# A fitted model's guesses for real and hypothetical materials (not calculations)

When the La-Ag-Al compound LaAgAl<sub>6</sub> (#123) is calculated with ML-r²SCAN, the hydrostatic bulk modulus is 79 GPa.
When Zr<sub>3</sub>Ti<sub>7</sub>Cu<sub>6</sub>Si<sub>12</sub>Pb<sub>2</sub>W<sub>2</sub> (#47) is calculated with ML-r²SCAN, the hydrostatic bulk modulus is 131 GPa.
We ran ML-r²SCAN on the Hf-Zr-Cu-Ga compound HfZrCu<sub>2</sub>Ga<sub>2</sub> (#187) and found that its hydrostatic bulk modulus is 133 GPa.
We ran ML-r²SCAN on the Ti-Nb-Al compound Ti<sub>6</sub>Nb<sub>2</sub>Al (#44) and found that its hydrostatic bulk modulus is 122 GPa.
We ran ML-r²SCAN on Er3Hf15Mg4Hg4W12 (C2/m) and found that its hydrostatic bulk modulus is 115 GPa.
We ran ML-r²SCAN on Sr<sub>3</sub>Ta<sub>2</sub>Si<sub>6</sub> (strontium tantalum silicide) (#139) and found that its hydrostatic bulk modulus is 71 GPa.
We ran ML-r²SCAN on SrCaYRuO<sub>6</sub> (#7) and found that its hydrostatic bulk modulus is 151 GPa.
When the Ti-Nb-Cr-Sn compound TiNbCrSn (#216) is calculated with ML-r²SCAN, the hydrostatic bulk modulus is 129 GPa.
We ran ML-r²SCAN+rVV10 on BiSbTe3 (P21/m) and found that its hydrostatic bulk modulus is 24 GPa.
When Ni2CuRhO6 (C2/m) is calculated with ML-r²SCAN, the hydrostatic bulk modulus is 129 GPa.
When CdGaSN (Pca21) is calculated with ML-r²SCAN, the hydrostatic bulk modulus is 105 GPa.
When C<sub>8</sub>H<sub>9</sub>BiOS (#2) is calculated with ML-r²SCAN+rVV10, the hydrostatic bulk modulus is 13 GPa.